{"formula": "Ru6ScY4Ca", "sg": "P321", "xc": "ML-r2SCAN", "largest principal value of ω_p [eV]": 5.67}
{"formula": "BiSb7O19", "sg": "Pc", "xc": "ML-r2SCAN", "maximum shear piezoelectric coefficient d [pC/N]": 3.23}
{"formula": "ZrMnBa2Po5", "sg": "Cmc21", "xc": "ML-r2SCAN+rVV10", "ΔE to next CB (same spin) [eV]": 0.09}
{"formula": "PtLiH", "sg": "P-6m2", "xc": "ML-r2SCAN", "minimum principal-axis bare plasma energy ħω_p,min [eV]": 4.61}
{"formula": "PtGe2", "sg": "Cmmm", "xc": "ML-r2SCAN", "elastic tensor component C13 [GPa]": 94}
{"formula": "Ia-3 In2O3(100) on P-6m2 WC(10-10), fit 2", "xc": "ML-r2SCAN+rVV10", "shortest nearest-neighbor distance across the interface [Å]": 1.41}
{"formula": "ZrBa3N3H", "sg": "Cmcm", "xc": "ML-r2SCAN+rVV10", "energy of cohesion [eV/atom]": 4.79}
{"formula": "Fe2Cr2La3AcO12", "sg": "P21/c", "xc": "ML-r2SCAN+U", "density of states effective mass for electrons [m_0]": 8.1}